Surrogate-model predictions for materials that may not exist:

compound; symmetry; functional; reflectance (650 nm) [%]
In4RuSr; Pmma, #51; ML-r2SCAN meta-GGA; 54.8
Ba2Mn3Pd4Sn; P-4m2, #115; ML-r2SCAN meta-GGA; 54.8
Nb5Zn3; Fm-3; ML-r2SCAN meta-GGA; 59.4
Ga2LaRhZn; P4/nmm, #129; ML-r2SCAN meta-GGA; 58.9
NaNi2SnTe2; P-6m2, #187; ML-r2SCAN meta-GGA; 37.7
AlPt6Tc; P4/mmm, #123; ML-r2SCAN meta-GGA; 64.0
NiPdTaTi; P-6m2, #187; ML-r2SCAN meta-GGA; 55.6
AgAl4Y; Pmma, #51; ML-r2SCAN meta-GGA; 65.5